Neural-network predictions (not first-principles results).

Formula & Space group & Theory & Result \\
\hline
LaY2Si6 & P6/mmm & ML-r2SCAN & sunlight absorbed by an opaque piece 30.3 % \\
tetragonal PtTa4Fe5 & P4/mmm & ML-r2SCAN & reflectance (650 nm) 56.0 % \\
trigonal Hg2OS & P31m & ML-r2SCAN & gap slope with pressure 1 meV/GPa \\
Mn5Pd6Au & Immm & ML-r2SCAN & unscreened plasma energy of free electrons 3.39 eV \\
triclinic Zn3Be2SiP2Se4 & P-1 & ML-HSE06 & refractive index 2.59 \\
triclinic BaSr2La6Ni3O15 & P1 & ML-r²SCAN+U & isochoric specific heat at 298 K 0.372 J/(g K) \\
tetragonal Os6AlAs & P4/mmm & ML-r2SCAN & elastic constant (C44) 161.4 GPa \\
tetragonal ordered Ba0.5Sr0.5Cu2Sn5 & P422 & ML-r2SCAN & rms Fermi velocity 5.69 ×10⁵ m/s \\